Estimated by a model fitted to DFT

compound & theory & remark & work of separation [J/m²] \\
\hline
P63/mcm Mn5Ge3(10-10) on R-3m RbTmS2(10-14) & ML-predicted r²SCAN+rVV10 & this method failed a lab check: work of separation & 0.98 \\
orthorhombic SrH2(001)/cubic BP(111)B & ML-predicted r²SCAN+rVV10 & - & 1.15 \\
rhombohedral PdCoO2(01-12)/orthorhombic PbZrO3(011) & ML-predicted r²SCAN+rVV10 & this method failed a lab check: work of separation & 1.17 \\
orthorhombic NaAlF4(010)/cubic PbS(110) & ML-predicted r²SCAN+rVV10 & - & 0.32 \\
marcasite-type CuSe2(010)/hexagonal BaAg5(11-21) & ML-predicted r²SCAN+rVV10 & - & 1.57 \\
orthorhombic Ag3Sn(021)/orthorhombic SrCaGe(101) & ML-predicted r²SCAN+rVV10 & this method failed a lab check: work of separation & 1.58 \\
α-V3S(100)/bcc W(100) & ML-predicted r²SCAN+rVV10 & - & 5.56 \\
Pm-3m SrTl(111) on Fm-3m LiH(100) & ML-predicted r²SCAN+rVV10 & this method failed a lab check: work of separation & 0.38 \\
rhombohedral Zr3O(10-11)/hexagonal Tc(0001) & ML-predicted r²SCAN+rVV10 & - & 3.69 \\
cubic HoTl(110)/C15 PrMg2(111) & ML-predicted r²SCAN+rVV10 & - & 1.92 \\
orthorhombic PtGe2(010)/cubic InP(100) & ML-predicted r²SCAN+rVV10 & this method failed a lab check: work of separation & 1.61 \\
hexagonal Tc(0001)/hexagonal ZnS(0001)A & ML-predicted r²SCAN+rVV10 & this method failed a lab check: work of separation & 1.94 \\